Approximate values from a learned model for possibly hypothetical materials.

With ML-r2SCAN, we obtain for YAuP (space group I4₁md, #109) a modulus of rigidity of 45 GPa.

Calculations on an Ag-for-Al substitution (Ag_Al) in Al₂GeTe (space group I4̄2d, #122) with an ML model of the study of a defect (r²SCAN, against HSE06's band edges) (remark: further charges may be stable) yield a defect formation energy at mid-gap under the most favorable growth conditions of 1.9 eV.

Calculations on tetragonal ZrO₂ (100) on top of Y₃TaO₇ (100) with ML-r²SCAN+rVV10 with HSE06 band edges yield a valence band step from the substrate to the film of -0.7 eV.

Calculations on a film of Ta (110) on Sb₂O₃ (100) with ML-r²SCAN+rVV10 (remark: this method failed a lab check) yield a work of separation W_sep of 1.3 J m⁻².

With ML-r²SCAN+rVV10, we obtain for Na₄Al₈Si₃SnAs₄ (space group P1̄, #2) (temperature: 300) a directionally averaged lattice thermal conductivity κ_l at 300 K for a monoisotopic composition (Peierls–Boltzmann equation, r2SCAN) of 2.5 W m⁻¹ K⁻¹.

Calculations on amorphous 81SiO₂-13.7B₂O₃-5.4P₂O₅ (mol%) with ML-r²SCAN with HSE06's shift (remark: a learned potential made the glass; this method failed a lab check) yield a predicted Tauc bandgap E_g of 8.1 eV.

With ML-r2SCAN, we obtain for the Cu(Au) alloy at 400 K a GB segregation free energy of -0.3 eV.

With ML-r2SCAN, we obtain for ScCu2Ga on BeTe(001) a specific interfacial energy of 0.0 J m⁻².

With ML-PBE0, we obtain for Ca3Al8FeO16 (space group C2/m) a predicted electronic band gap of 4.1 eV.

Calculations on CaMg2Zn9 (space group R-3m) with ML-r2SCAN yield a compression modulus of 73 GPa.

Calculations on Co₈₀K₁₅B₅ metallic glass with ML-r2SCAN (remark: a learned potential made the glass) yield a formation energy of 0.2 eV per atom.

With ML-r2SCAN, we obtain for the Mo(Bi) alloy at 600 K a GB segregation free energy of -1.6 eV.

With ML-HSE06, we obtain for a S-for-Si substitution (S_Si) in Be₂GeSiAs₄ (space group I4̄, #82) (remark: further charges may be stable) a (0/+1) CTL above the VBM of 0.5 eV.

Calculations on Nb₃Ru₄Cu (space group I4/mmm, #139) with ML-r2SCAN yield a predicted electronic band gap of 0.0 eV.

Calculations on Bi₂(CO₃)₃ (space group P2/m, #10) with ML-r²SCANh yield a static dielectric constant κ of 25.

Calculations on the (11-20) surface of CaY2SnO6 (space group R3) (from the bulk band edges) with ML-r2SCAN yield an IP of 6.7 eV.

Calculations on Pm-3m VRh3(110) on F-43m ZnTe(110) with ML-r²SCAN+rVV10 with HSE06 band edges (remark: this method failed a lab check) yield an electron Schottky barrier of 1.1 eV.

Calculations on GdCuHg₆Zn₈Se₈S₈ (space group Cm, #8) with ML-r²SCAN+rVV10 yield a modulus of rigidity of 19 GPa.

With ML-r²SCAN with HSE06 band edges, we obtain for an YPb₂/Si (111) Schottky junction (remark: this method failed a lab check) an electron Schottky barrier of 0.3 eV.

Calculations on a-Si₀.₄₈Al₀.₃₆B₀.₁₆O₀.₈₅₂N₀.₅₉₂ with ML-r²SCAN+rVV10 (remark: a learned potential made the glass) yield a density (d) of 2.8 g/cm3.

With an ML model of a dielectric-dependent hybrid with spin–orbit coupling, we obtain for the La₀.₅Bi₀.₅InO₃/Ba₀.₅Sr₀.₅HfO₃ interface, pseudomorphic on NdGaO₃(001) (remark: this method failed a lab check) a conduction band step from the first layer to the second layer of 0.7 eV.

With ML-r2SCAN, we obtain for the (2 1 1) facet of Mn₂Sc₂O₇ (space group Fd3̄m, #227) an IP of 5.7 eV.

Calculations on MgZnGeO₄ (space group Imma, #74) with ML-r²SCANh (remark: without LO-TO splitting) yield a top zone-centre optical mode of 731 cm^-1.

Calculations on a ZrPt₃/ZnO (101̄0) Schottky junction with ML-r2SCAN yield a specific interfacial energy of 0.5 J m⁻².

With ML-r²SCAN+rVV10, we obtain for monolayer BiOI on Ca2N an unrelaxed work of separation W_sep of 1.4 J m⁻².

Calculations on bilayer TaISe3 with ML-r²SCAN+rVV10 (remark: this method failed a lab check) yield an ideal work of separation of 0.27 J m⁻².

With ML-r²SCAN with hybrid band edges, we obtain for amorphous Ti0.8Si0.2O2 on SiGe3 (remark: a learned potential made the glass; this method failed a lab check) a conduction band step from the semiconductor to the insulator of 1.0 eV.

Calculations on Ag₂InGaSe₄ (space group I4̄, #82) with ML-HSE06+D3 yield a formation enthalpy of -0.5 eV per atom.

Calculations on GaGeMo₂O₈ (space group Cm, #8) with ML-r²SCAN+U yield a compression modulus of 220 GPa.

Calculations on Ca₂Al₂O₅ (010) on top of BaI₂ (101) with ML-r²SCAN+rVV10 with HSE06 band edges yield a valence band step from the substrate to the film of -0.6 eV.

Calculations on a TiCo₃/BeTe (001) Schottky junction with ML-r2SCAN yield a specific interfacial energy of 1.4 J m⁻².

Calculations on Al0.125Ga0.875Sb/AlSb on In0.4375Ga0.5625Sb(001) with ML-HSE06 with spin–orbit coupling (remark: this method failed a lab check) yield a conduction band step from the first layer to the second layer of 0.5 eV.